## crystalline ScZr on amorphous HfO2
ML-DFT (r2SCAN) results
remark: a learned potential made the glass
unrelaxed Wad: 4.20 J/m2

## intermetallic TaVMn2 in Fm-3m, No. 225
ML-DFT (r2SCAN) results
intraband plasma frequency: 4.27 eV

## Sr3Ga3NbGe2O14 in P321
ML-r²SCANh results
remark: without LO-TO splitting
highest optical phonon frequency at Γ: 860 1/cm

## cobalt-hafnium-carbon metallic glass (70 at.% Co, 26 at.% Hf and 4 at.% C)
ML-DFT (r2SCAN) results
remark: a learned potential made the glass; the modulus is about 15% above a fully relaxed glass's
elastic modulus (E): 140 GPa

## CaMgMnP2 (calcium magnesium manganese phosphide) in P1, No. 1
ML-DFT (r2SCAN) results
electron band mass: 1.02 m₀

## amorphous SiO2/HfO2 gate stack with 75% Eu–25% Ho oxide dipole layer
ML-DFT (r2SCAN) results
remark: a learned potential made the glass; this method failed a lab check; the HfO2 is largely crystalline
threshold voltage shift ΔVth: -0.397 V

## single-layer MoTe2 in contact with Ti3C2Cl2
ML-r²SCAN+rVV10 results
work per unit area to rigidly separate the interface: 0.26 J/m2

## Fe4HfN4 (iron hafnium nitride) in I4/m, No. 87, neutral N vacancy (V_N), N-rich limit
ML-DFT (r2SCAN) results
formation energy: 1.40 eV

## Zr2Sb (zirconium antimonide) in Pnma, No. 62
ML-DFT (r2SCAN) results
intrinsic resistivity at 300 K: 82 μΩ cm

## Ti2NbV in Imm2
ML-DFT (r2SCAN) results
estimated electronic band gap: 0.00 eV

## CsRbPbBr4 (cesium rubidium lead bromide) in I4mm, No. 107, (001) surface
ML-DFT (r2SCAN) results
VBM depth below vacuum: 5.50 eV

## Au(001) coating on Ta2O5(111)
ML-r²SCAN+rVV10 with HSE06 band edges results
electron injection barrier: 1.50 eV

## Fd-3m PrMg2(111) on I4/mmm Sr2TiO4(001)
ML-r²SCAN+rVV10 results
remark: this method failed a lab check
W_sep: 1.36 J/m2

## In26GaP27 (indium gallium phosphide) in F-43m, No. 216
ML-hybrid DFT (HSE06) results
estimated electronic band gap: 1.48 eV

## H14SiB4N2F6 in P-1
ML-DFT (r2SCAN) results
optical dielectric constant calculated with r2SCAN: 2.09

## In0.9375Ga0.0625As0.9375Sb0.0625/In0.1875Ga0.8125As0.5625Sb0.4375 on InP(001)
ML-HSE06+SOC results
remark: this method failed a lab check
valence-band edge of In0.9375Ga0.0625As0.9375Sb0.0625 above that of In0.1875Ga0.8125As0.5625Sb0.4375: -0.17 eV

## In0.25Al0.6875Ga0.0625As/GaSb0.5As0.5 heterojunction, (001) orientation, at the in-plane lattice constant of InAs0.625Sb0.375
ML-HSE06+SOC results
remark: this method failed a lab check
conduction-band edge of GaAs0.5Sb0.5 above that of In0.25Al0.6875Ga0.0625As: -0.32 eV

## Mg3O6Se in R-3, No. 148
ML-HSEsol results
static dielectric constant: 9.2

## PtGe(001) [Pnma]/CsPbF3(100) [Pm-3m] interface
ML-r²SCAN+rVV10 with HSE06 band edges results
remark: this method failed a lab check
electron injection barrier: 1.59 eV

## LaMn3 in Cmmm
ML-DFT (r2SCAN) results
estimated electronic band gap: 0.00 eV

## BiLi2S4Sb in Pmn21, No. 31
ML-r²SCAN+rVV10 results
hole eff. mass: 0.98 m₀

## Mg4CdS5 in Cmc21, interstitial Cu
an ML model of the study of a defect (r²SCAN, against HSE06's band edges) results
remark: further charges may be stable
defect formation energy at mid-gap under the most favorable growth conditions: 1.04 eV

## C15H16O4 in P21, No. 4
ML-r²SCAN+rVV10 results
shear modulus of elasticity: 5.3 GPa

## a-(Al0.48La0.42Y0.1)2O3
ML-r²SCAN+rVV10 results
remark: a learned potential made the glass
formation energy per atom: -3.53 eV/atom

## Al(111) [Fm-3m] covered by Nb5Ge3(211) [I4/mcm]
ML-r²SCAN+rVV10 results
remark: this method failed a lab check
W_sep: 2.92 J/m2

## intermetallic PtTlSc(112) in P4/nmm, No. 129
ML-r²SCAN+rVV10 results
WF: 3.84 eV

## MgH2(100) [P42/mnm] deposited on MgO(100) [Fm-3m], lattice match 2
ML-r²SCAN+rVV10 with HSE06 band edges results
valence-band edge of MgH2 above that of MgO: 0.16 eV

## intermetallic Pd2AgHg in Amm2, No. 38
ML-DFT (r2SCAN) results
enthalpy of formation: -0.15 eV/atom

## Y2OTe2 in Ibam
ML-DFT (r2SCAN) results
hole eff. mass: 0.36 m₀

## Ruddlesden–Popper Li2Nb2O7Sr(103) in I4/mmm, No. 139
ML-DFT (r2SCAN) results
E_surf: 0.99 J/m2

## Be3Ta deposited on a-ZrO2
ML-DFT (r2SCAN) results
remark: a learned potential made the glass; this method failed a lab check
effective metal work function: 3.81 eV

## a-Si-Ge-P-O (cation ratio Si:Ge:P = 39:37:24)
ML-r²SCAN with HSE06's shift results
remark: a learned potential made the glass; this method failed a lab check
estimated Tauc band gap: 5.60 eV